Rough figures, taken from calculations and perturbed at random

With approximate HSE, we obtain for a Sn–Sn defect pair (SnHf–SnHf) in monoclinic hafnia (P2_1/c) a binding energy (positive if they attract) (between neutral defects) of -0.46 eV.